Estimates for ideal, clean interfaces

Calculations on the fluorite-type ThO2(110)/Be(0001) interface with ML-predicted r2SCAN+rVV10 (remark: this method failed a lab check: a work of adhesion's change between two substrates) yield a work of interfacial separation per unit area of 0.96 J/m^2.

Calculations on a NbRu(101)/BaSiN2(010) junction with ML-predicted r2SCAN+rVV10 (remark: this method failed a lab check: work of separation) yield an interface separation energy of 1.47 J/m^2.

With ML-predicted r2SCAN+rVV10, we obtain for a SrMg2Bi2(0001)/Ge2Sb2Te5(0001) junction an interface separation energy of 0.4 J/m^2.

With ML-predicted r2SCAN+rVV10, we obtain for a HfN(100)/BeS(110) junction (remark: this method failed a lab check: work of separation) an interface separation energy of 0.86 J/m^2.

With ML-predicted r2SCAN+rVV10, we obtain for I4/mmm Mn2Au(001) on Fm-3m NaF(100) (remark: this method failed a lab check: work of separation) an interface separation energy of 0.96 J/m^2.

Calculations on P63/mmc Be(10-11) on Im-3m W(110) with ML-predicted r2SCAN+rVV10 yield an interface separation energy of 4.79 J/m^2.

With ML-predicted r2SCAN+rVV10, we obtain for the ZrO2-terminated cubic perovskite-type BaZrO3(001)/CuAu(101) interface (remark: this method failed a lab check: a work of adhesion's change between two substrates) a work of interfacial separation per unit area of 1.08 J/m^2.

With ML-predicted r2SCAN+rVV10, we obtain for a Nb3Sn(100)/V8N(110) junction an interface separation energy of 4.36 J/m^2.